Estimates, from a fitted model

For each compound: ML-estimated melting temperature [kelvin]; ML-estimated thermal conductivity [W/(m K)]; ML-estimated Debye temperature [K]
CuSnO3: 1723, 7.2, 393
Ga5K: 672, 25.0, 268
Ge2Yb: 1291, 14.2, 261
strontium arsenate: 1853, 2.49, 388
TbCo2Pb: 1429, 11.8, 250
Ru8Dy26O9: 1640, 3.05, 238
zirconium tetrabromide: 593, 0.93, 127
potassium germanium chloride: 474, 0.78, 173
Rb3PrBr6: 975, 0.59, 126
Cl15Er2K6Rh: 846, 0.69, 194
Zr0.08Nb0.92B0.94: 3160, 58, 725
MgBaGeSe4: 1279, 0.95, 204
Hf2N5Cl17: 379, 1.18, 151
trifluoramine oxide: 140, 1.45, 188
ZnHfCl6: 729, 1.17, 178
MnCuAs2S6: 806, 1.76, 243
ZnSb2: 810, 4.01, 233
fluorine: 78.0, 2.33, 157
ZnMg2F6: 1350, 7.9, 527
InAlMnTe4: 1106, 1.58, 182
TmRbTe2: 1573, 1.64, 175
MgPt3Ce: 1724, 11.7, 220
RuPbBr5: 572, 0.58, 116
CsIn [Pm-3m]: 747, 1.35, 117